Estimated by a model fitted to DFT

bulk 2H-MoS2, complex of a P_Mo substitution and Y in place of one Mo atom by ML-HSE06 => pair binding energy for a Fermi level at mid-gap 0.23 eV
wurtzite ZnO, Sc occupying one Zn site directly beside the Cl_O substitutional defect by surrogate HSE06 => binding energy (Fermi level at the conduction band's bottom) -0.75 eV
silicon, nearest-neighbor pair of a Fe atom at an interstitial site and interstitial Fe by ML-predicted HSE06 => complex binding energy with E_F at the valence band's top 0 eV
polar orthorhombic HfO2, C_i defect paired with a single Sn atom replacing Hf at nearest-neighbour distance by estimated HSE06 => binding energy associated with Sn_Hf(0) + C_i(+4) → Sn_Hf–C_i(+4) 0.32 eV
monoclinic ZrO2 [P21/c], P on O's site next to Y on Zr's site by ML-estimated HSE06 => pair binding energy for a Fermi level at mid-gap 0.42 eV
h-BN [P63/mmc], complex of Al at a B site and substitutional Nb on the B sublattice by ML-HSE06 => binding energy (positive if they attract) (Al_B(-1) + Nb_B(-1) → Al_B–Nb_B(-2)) 1.17 eV
rock-salt MgO, Y-on-Mg substitution as a nearest neighbour of Y at a site normally held by Mg by estimated HSE06 => reaction energy gain for Y_Mg(0) + Y_Mg(+1) → Y_Mg–Y_Mg(+1) 0.21 eV
bixbyite In2O3, Zn substituting for In with P occupying one O site as its nearest neighbour by surrogate HSE06 => fixed-charge binding energy (q = +2) 2.53 eV
alpha-SnO, Cu_Sn substitution next to Li replacing a Sn atom by ML-HSE06 => binding energy, neutral complex from neutral partners 0.57 eV
CaF2 [Fm-3m], F vacancy beside O at a F site by estimated HSE06 => binding energy (positive if they attract) (O_F(-1) + v_F(+1) → O_F–v_F(0)) 1.03 eV
4H-SiC, Fe_Si-O_C pair by ML-predicted HSE06 => binding energy associated with Fe_Si(0) + O_C(+2) → Fe_Si–O_C(+2) 0.92 eV
hafnon, HfSiO4, cadmium replacing a silicon atom paired with substitutional nitrogen on the oxygen sublattice by estimated HSE06 => reaction energy gain for Cd_Si(-1) + N_O(0) → Cd_Si–N_O(-1) 1.5 eV
α-Al2O3 [R-3c], P atom occupying an Al site paired with Zr on the Al site by estimated HSE06 => binding energy of the complex formed via P_Al(-2) + Zr_Al(-1) → P_Al–Zr_Al(-3) 2.45 eV
hexagonal GaN, nearest-neighbor pair of substitutional Zn on the Ga sublattice and Y substituting for Ga by ML-HSE06 => binding energy (positive if they attract) (Y_Ga(0) + Zn_Ga(-1) → Y_Ga–Zn_Ga(-1)) 0.05 eV
zinc-blende GaP, fluorine at a phosphorus site next to indium on the gallium site by ML-estimated HSE06 => binding energy (positive if they attract) (between neutral defects) 0.69 eV
diamond, interstitial Cu atom next to the Ag_C substitutional defect by ML-HSE06 => binding energy (positive if they attract) (Ag_C(-2) + Cu_i(0) → Ag_C–Cu_i(-2)) 4.06 eV
β-Ga2O3, complex of substitutional fluorine on the oxygen sublattice and a F_i interstitial by ML-HSE06 => neutral binding energy 3.97 eV
wurtzite AlN, first-neighbour pair formed by As occupying one N site and Ca substituting for Al by surrogate HSE06 => fixed-charge binding energy for As_N(+1) + Ca_Al(0) → As_N–Ca_Al(+1) 1.4 eV
HfZrO4 [Pc], Br on O's site next to F on O's site, an ordered alloy by estimated HSE06 => binding energy (positive if they attract) (Fermi level at the conduction band's bottom) 0.79 eV
sinoite (Si2N2O), substitutional Ni on the Si site and Zr at a site normally held by Si side by side by ML-estimated HSE06 => binding energy with pair and constituents neutral 0.39 eV
α-quartz SiO2, F atom at an interstitial site beside Na in place of one Si atom by ML-estimated HSE06 => binding energy for Na_Si(+1) + F_i(0) → Na_Si–F_i(+1) 2.22 eV
SiGe, ordered as zinc blende (the real alloy is random), carbon atom occupying a silicon site next to a niobium atom occupying a silicon site by ML-predicted HSE06 => fixed-charge binding energy (q = 0) 0.18 eV
quartz-type GeO2, Cd in place of one Ge atom paired with P at a Ge site by surrogate HSE06 => energy gain upon Cd_Ge(+1) + P_Ge(+1) → Cd_Ge–P_Ge(+2) 0.27 eV
tetragonal rutile SnO2, C_O-W_Sn complex by estimated HSE06 => binding energy (positive if they attract) (C_O(+2) + W_Sn(+2) → C_O–W_Sn(+4)) -0.78 eV
diamond-cubic Ge [Fd-3m], phosphorus at a germanium site next to a lithium atom at an interstitial site by ML-HSE06 => binding energy of the pair in charge state +2 -0.38 eV
bixbyite Sc2O3, Ga on Sc's site next to interstitial H by ML-HSE06 => binding energy at E_F = mid-gap 0.31 eV
zinc-blende ZnSe, complex of cadmium replacing a zinc atom and tungsten at a zinc site by ML-predicted HSE06 => fixed-charge binding energy for Cd_Zn(0) + W_Zn(+2) → Cd_Zn–W_Zn(+2) 0.1 eV
zinc-blende AlAs, Li on Al's site next to W on Al's site by ML-predicted HSE06 => binding energy with pair and constituents neutral 2.34 eV
InGaZnO4 [P2/m], nearest-neighbor pair of a Na_i interstitial and substitutional Ag on the Zn sublattice, an ordered alloy by ML-estimated HSE06 => binding energy of the pair in charge state +1 0.21 eV
anatase TiO2, calcium substituting for titanium beside boron at a titanium site by ML-predicted HSE06 => charge-neutral pair binding energy 1.29 eV
cubic ZnS, Zn on S's site next to interstitial O by surrogate HSE06 => pair binding energy at total charge +2 1.7 eV
zinc-blende GaAs, one Hf atom in place of a host Ga atom and one Ga atom in place of a host As atom side by side by surrogate HSE06 => binding energy for all-neutral constituents 1.53 eV